Estimates, from a fitted model

Columns: ML-estimated lattice parameter c [Å]; ML-estimated Debye temperature θ_D [K]; ML-estimated coefficient of thermal conductivity [W/(m K)]
Mn0.96Co0.04NiGe (P63/mmc) = 5.52 370 8.1
Dy3Al3N2Si (P-62m) = 7.06 410 17.5
Dy0.55Tm0.45PO4 (I41/amd) = 6.51 490 6.3
CsBS2 (R-3c) = 9.45 140 1.34
Ba2FeCu2S2O2 (I4/mmm) = 19.70 270 1.98
K3Ca3AlSb4 (P63mc) = 7.90 210 1.11
GdPtZn (P-62m) = 3.962 210 17.0
PbZr0.8Ti0.2O3 (P4mm) = 6.33 330 1.45
SmZn2W2 (P-3m1) = 7.35 270 17.3
TlHoCl6 (P41212) = 14.57 150 0.77
Ti4Re2Te8 (R-3) = 9.43 200 1.36
BaMg2FeH8 (P-3m1) = 7.45 450 2.59
ScAu3Al7 (R-3c) = 18.13 340 22.6
K3Rh (P63/mmc) = 10.82 120 27.1
Ba4Te12Re2Co (R-3m) = 12.35 150 0.60
ErMoGe (P4/nmm) = 8.19 300 8.9
PrCo6Ge4 (P-6m2) = 5.30 410 10.5
Fe6Ge2Zn (P-62m) = 3.411 360 11.3
CsSiS2 (R-3m) = 12.67 160 1.13
NaZn4P3 (P4/mmm) = 10.49 310 2.50
La3Ni13.4B1.6 (P6/mmm) = 8.66 370 22.7
NdIrPSi (P4/nmm) = 9.20 310 11.6
SrSiAu3 (P4/nmm) = 5.78 180 21.2
CsP (P-62m) = 8.54 140 0.88
EuH3CSeO7 (P41) = 8.72 340 2.25
Ge0.04Si0.96O2 (P42/mnm) = 4.189 1200 52
La4GaSbS9 (P41212) = 8.74 270 0.85
CsAlGe2O6 (I41/acd) = 12.77 370 2.55
LuTa6Se8 (R-3) = 10.84 230 1.62
ScNi3O2 (P6/mmm) = 4.904 450 17.5
Ca1.66TeCo1.34O6 (R-3) = 13.52 470 2.84
GaTi5Ge2 (P63/mcm) = 4.711 450 7.4